| formula | symmetry | case | theory | ΔE$_{f}$ [eV] |
|---|---|---|---|---|
| ZnLaSbO | P4/nmm | neutral oxygen vacancy, O-rich regime | ML-r2SCAN | 6.1 |
| CeB | Cmcm | neutral cerium vacancy, Ce-rich regime | ML-r2SCAN | 2.3 |
| TiBa$_{3}$O$_{5}$ | P2$_{1}$ | neutral oxygen vacancy, O-rich regime | ML-r²SCAN+rVV10 | 6.0 |
| NaTa3Cu3Si3Sb5 | P-3m1 | neutral Sb vacancy, Sb-rich | ML-r2SCAN | 1.8 |